# Output of a DFT surrogate

Ga4Sb2S3 in Imm2
functional: ML-r²SCAN+rVV10
estimated band gap: 0.90 eV

C16H20INO2 in P-1
functional: ML-HSE06 hybrid DFT
formation energy: -0.14 eV per atom

Nd2Ho2Ir3(01-12) surface in R-3m
functional: ML-r2SCAN meta-GGA
work function: 2.78 eV

triclinic HfZrO4 (001) [baddeleyite (001)] with a Ca (100) overlayer
functional: ML-r²SCAN+rVV10
remark: this method failed a lab check
work of separation: 1.65 J/m²